Learned estimates of DFT results for known or invented materials

With ML-r²SCAN+rVV10 with HSE06 band edges, we obtain for the Se_Te defect in Cd3TeSe2 in No. 9 (in the growth limit that most favours this defect) (remark: further charges may be stable) a formation energy (EF = Eg/2) of 0.0 eV.
Calculations on Al on Hf's site in Sr4Hf3SnO12 in P-1 (in the growth that favours it most) with ML-r²SCAN with HSE06 band edges (remark: further charges may be stable) yield a formation energy (EF = Eg/2) of 0.0 eV.
With ML-r²SCAN with HSE06 band edges, we obtain for the O_i defect in InGaAl2O6 in No. 8 (in the growth limit that most favours this defect) (remark: further charges may be stable) a formation energy (EF = Eg/2) of 3.1 eV.
Calculations on the V_Ga defect in GaAlSb2 in No. 115 (in the growth limit that most favours this defect) with ML-r²SCAN with HSE06 band edges (remark: further charges may be stable) yield a formation energy (EF = Eg/2) of 2.0 eV.
Calculations on the Fe_i defect in Mg2AlO2N in No. 139 with an ML model of the study of a defect (r²SCAN, against HSE06's band edges) (remark: further charges may be stable) yield a defect formation energy E_f (EF at midgap, most favorable chemical potentials) of 7.6 eV.
With an ML model of the study of a defect (r²SCAN+rVV10, against HSE06's band edges), we obtain for Si on S's site in Ge4SeS3 in P-1 (remark: further charges may be stable) a defect formation energy E_f (EF at midgap, most favorable chemical potentials) of 2.5 eV.
Calculations on O vacancy in BaSO4 in P21/c (in the growth that favours it most) with ML-r²SCAN with HSE06 band edges (remark: further charges may be stable) yield a formation energy (EF = Eg/2) of 0.8 eV.
Calculations on the Fe_Na defect in CsNaTe in No. 129 (in the growth limit that most favours this defect) with ML-r²SCAN+rVV10 with HSE06 band edges (remark: further charges may be stable) yield a formation energy (EF = Eg/2) of 1.2 eV.
Calculations on C on N's site in Hf3O3N2 in Cmcm with an ML model of the study of a defect (r²SCAN, against HSE06's band edges) (remark: further charges may be stable) yield a defect formation energy E_f (EF at midgap, most favorable chemical potentials) of 2.4 eV.
With ML-r²SCAN+rVV10 with HSE06 band edges, we obtain for the V_Sb defect in B4InSb5 in No. 36 (in the growth limit that most favours this defect) (remark: further charges may be stable) a formation energy (EF = Eg/2) of 2.5 eV.
Calculations on the Pb_Bi defect in La3Au3Bi4 in No. 220 (in the growth limit that most favours this defect) with ML-r²SCAN+rVV10 with HSE06 band edges (remark: further charges may be stable) yield a formation energy (EF = Eg/2) of 0.2 eV.
With ML-r²SCAN+rVV10 with HSE06 band edges, we obtain for Li on Sn's site in SnTe in Pnma (in the growth that favours it most) (remark: further charges may be stable) a formation energy (EF = Eg/2) of 0.3 eV.